Surrogate-model predictions

[ML-r2SCAN meta-GGA] Zr4Al4Ga2Cu9Pd (P4/mmm), Al and Pd on each other's sites, charge: 0: energy required to interchange two atoms on nearby lattice sites = 0.63 eV
[ML-r2SCAN meta-GGA] VIrRhW (Pm), one iridium and one tungsten atom with their lattice sites swapped, charge: 0: energy required to interchange two atoms on nearby lattice sites = 0.10 eV